Machine-learning estimates, not calculations

ML-estimated HSE06 run on anatase TiO2, complex of rhenium at a titanium site and interstitial hydrogen (remark: shallow levels aren't counted) finished: +2/+1 level, VBM-referenced = 3.45 eV
surrogate HSE06 run on monoclinic HfO2, 1NN complex of the La_Hf substitutional defect with P at a site normally held by Hf (remark: shallow levels aren't counted) finished: +1/0 level, VBM-referenced = 0.83 eV
estimated HSE06 run on β-trisilicon tetranitride, vanadium at an interstitial site next to Ti incorporated on the Si sublattice (remark: shallow levels aren't counted) finished: double acceptor level (−2/−1) above Ev = 5.27 eV
ML-HSE06 run on silicon, O atom occupying a Si site beside N substituting for Si (remark: shallow levels aren't counted) finished: transition level for +1/0 relative to the VBM = 0.93 eV
surrogate HSE06 run on bulk 2H-WS2, Te substituting for S paired with Y on the W site (remark: shallow levels aren't counted) finished: transition level above valence band (-1/-2) = 0.71 eV
ML-predicted HSE06 run on wurtzite AlN, O_N-K_i complex (remark: shallow levels aren't counted) finished: location of ε(+2/0) above the valence band edge = 4.15 eV
ML-predicted HSE06 run on 4H-SiC, Cl on Si's site next to P on C's site (remark: shallow levels aren't counted) finished: thermodynamic charge transition level (+1/0) from the valence band = 1.95 eV
ML-predicted HSE06 run on diamond-cubic Ge (Fd-3m), Sn on Ge's site next to interstitial Cr (remark: shallow levels aren't counted) finished: transition level above valence band (+2/+1) = 0.09 eV
estimated HSE06 run on baddeleyite (ZrO2), Ba on Zr's site next to Sn on Zr's site (remark: shallow levels aren't counted) finished: transition level above valence band (+1/0) = 0.65 eV
ML-HSE06 run on α-quartz SiO2, single Si vacancy and Mg at a site normally held by Si on neighbouring sites (remark: shallow levels aren't counted) finished: energy of the -4/-5 transition above the valence band top = 6.52 eV
ML-predicted HSE06 run on hexagonal La2O3 (P-3m1), first-neighbour pair formed by the Zr_La substitutional defect and As on the O sublattice (remark: shallow levels aren't counted) finished: +1/0 level, VBM-referenced = 2.49 eV
ML-predicted HSE06 run on sapphire (Al2O3), Ti on Al's site next to interstitial C (remark: shallow levels aren't counted) finished: transition level above valence band (+3/+2) = 1.95 eV
estimated HSE06 run on β-Ga2O3, In_Ga-C_i complex (remark: shallow levels aren't counted) finished: transition level above valence band (+2/+1) = 2.34 eV
ML-estimated HSE06 run on sinoite (Si2N2O), Cu at a Si site next to a Li interstitial (remark: shallow levels aren't counted) finished: -1/-2 charge-state transition energy above the VBM = 2.98 eV
ML-HSE06 run on alpha-BeO, C on O's site next to a vacancy of O (remark: shallow levels aren't counted) finished: thermodynamic -2/-4 level above the valence band = 9.2 eV
ML-estimated HSE06 run on InGaZnO4 (P2/m, monoclinic), tungsten-on-gallium substitution complexed with vanadium at an interstitial site, ordered mixed crystal (remark: shallow levels aren't counted) finished: transition level above valence band (+6/+5) = 1.19 eV
surrogate HSE06 run on Hf0.5Zr0.5O2 in hafnia's polar orthorhombic form, with Hf and Zr in alternate (001) planes, Li_Zr-Si_Zr pair (remark: shallow levels aren't counted) finished: transition level above valence band (+1/0) = 0.83 eV
surrogate HSE06 run on wurtzite GaN, substitutional nickel on the gallium sublattice next to a Li_i interstitial (remark: shallow levels aren't counted) finished: ε(+1/0) above the valence band maximum = 0.39 eV
ML-HSE06 run on HfSiO4 (I41/amd), Ge on Hf's site next to Sn on Si's site (remark: shallow levels aren't counted) finished: ε(0/-2) referenced to the valence band edge = 4.83 eV
estimated HSE06 run on rutile GeO2 (P42/mnm), interstitial Li next to interstitial Ni (remark: shallow levels aren't counted) finished: +2/+1 level relative to the VBM = 2.57 eV
ML-estimated HSE06 run on bixbyite Y2O3, Hf_Y-Ni_i pair (remark: shallow levels aren't counted) finished: transition level above valence band (0/-1) = 5.16 eV
ML-HSE06 run on rutile SnO2, nearest-neighbor pair of substitutional Si on the Sn sublattice and Si in place of one Sn atom (remark: shallow levels aren't counted) finished: transition level for +1/0 relative to the VBM = 0.91 eV
ML-HSE06 run on CuAu-I ordered In0.5Ga0.5As, pair made of substitutional Zn on the Ga site and an interstitial vanadium atom, ordered alloy structure (remark: shallow levels aren't counted) finished: (1+/0) CTL above the VBM = 0.63 eV
ML-estimated HSE06 run on c-In2O3, S_O-H_i complex (remark: shallow levels aren't counted) finished: ε(+5/+3) − E_V = 0.53 eV